- CuZn(110)/arsenene monolayer contact: ML-r²SCAN+rVV10 unrelaxed work of adhesion 0.86 J m-2
- RuAl(110)/InSe monolayer contact: ML-r²SCAN+rVV10 unrelaxed work of adhesion 2.50 J m-2
- In(101)/HfSe$_2$ monolayer contact: ML-r²SCAN+rVV10 unrelaxed work of adhesion 0.48 J m-2
- Tl(10$\bar{1}$0)/PtSe$_2$ monolayer contact: ML-r²SCAN+rVV10 unrelaxed work of adhesion 0.53 J m-2
- Mg(10$\bar{1}$0)/ZrS$_2$ monolayer contact: ML-r²SCAN+rVV10 unrelaxed work of adhesion 1.13 J m-2
- TiS$_2$/MoS$_2$ monolayer contact: ML-r²SCAN+rVV10 unrelaxed work of adhesion 0.28 J m-2
- ZrC(100)/Bi$_2$Te$_3$ monolayer contact: ML-r²SCAN+rVV10 unrelaxed work of adhesion 0.51 J m-2
- Hf(0001)/PbI$_2$ monolayer contact: ML-r²SCAN+rVV10 unrelaxed work of adhesion 2.65 J m-2